Machine-learning estimates, not calculations

α-quartz SiO2 (P3221), As on Si's site next to interstitial Na
functional: estimated HSE06
binding energy (positive if they attract) (As_Si(-1) + Na_i(+1) → As_Si–Na_i(0)): 1.65 eV

monoclinic HfO2 (P21/c), complex of Ca at a site normally held by Hf and Ca on the Hf sublattice at nearest-neighbour separation
functional: surrogate HSE06
E_B (neutral): 0.58 eV